Machine-learning estimates, not calculations

- InGaZnO4 (P2/m), La on In's site next to interstitial Mn, an ordered alloy: ML-estimated HSE06 (remark: shallow levels aren't counted) transition level for +3/+2 relative to the VBM 1.03 eV
- wurtzite AlN, complex of Hf in place of one Al atom and Sn substituting for Al: ML-HSE06 (remark: shallow levels aren't counted) depth of the -1/-2 level below the CBM 0.21 eV
- α-Al2O3, extra Cl atom between lattice sites next to Li on the Al sublattice: estimated HSE06 E_B (neutral) 4.09 eV
- zinc-blende GaP (F-43m), first-neighbour pair formed by the Ga vacancy and substitutional S on the P site: estimated HSE06 pair binding energy at total charge -1 1.46 eV
- beta-Si3N4 (P63/m), 1NN complex of an empty N lattice site with one In atom in place of a host Si atom: estimated HSE06 (remark: shallow levels aren't counted) -2/-3 level, VBM-referenced 5.76 eV
- diamond, first-neighbour pair formed by a single Be interstitial and S on the C sublattice: estimated HSE06 binding energy for all-neutral constituents 1.63 eV
- zinc-blende ZnSe (F-43m), substitutional Ge on the Zn site paired with the Sn-on-Zn substitution at nearest-neighbour distance: estimated HSE06 binding energy (positive if they attract) (Ge_Zn(0) + Sn_Zn(0) → Ge_Zn–Sn_Zn(0)) 0.31 eV
- HfZrO4 (Pc), substitutional Se on the O site next to a vacancy left by a missing Hf atom, an ordered alloy: ML-HSE06 fixed-charge binding energy (q = +2) 5.84 eV
- diamond cubic Si (Fd-3m), 1NN complex of the Mn interstitial with the Be interstitial: ML-predicted HSE06 E_B (neutral) 0.99 eV
- anatase (titanium(IV) oxide), complex formed by C at the Ti position and an interstitial vanadium atom: surrogate HSE06 hybrid DFT binding energy of the complex (Fermi energy at mid-gap, positive if bound) 1.33 eV
- monoclinic HfO2, nearest-neighbor pair of Zr in place of one Hf atom and Nb on the Hf site: ML-predicted HSE06 binding energy (positive if they attract) (between neutral defects) 0 eV
- 4H-SiC, one As atom in place of a host Si atom and N on the Si sublattice on neighbouring sites: ML-HSE06 pair binding energy (As_Si(+1) + N_Si(0) → As_Si–N_Si(+1)) 0.25 eV
- zinc-blende InP (F-43m), I on P's site next to interstitial vanadium (V, which isn't a vacancy): ML-estimated HSE06 (remark: shallow levels aren't counted) transition level above valence band (+2/+1) 0.91 eV
- bixbyite In2O3 (Ia-3), beryllium substituting for indium next to lanthanum at an indium site: ML-HSE06 (remark: shallow levels aren't counted) transition level above valence band (+1/0) 1.04 eV
- 2H-WSe2, substitutional Lu on the W site next to substitutional Hf on the W site: ML-HSE06 defect-pair binding energy for Hf_W(-1) + Lu_W(-1) → Hf_W–Lu_W(-2) -0.04 eV
- monoclinic ZrO2, complex of an As_Zr substitution and Se replacing an O atom: surrogate HSE06 (remark: shallow levels aren't counted) +3/+1 charge-state transition energy above the VBM 1.42 eV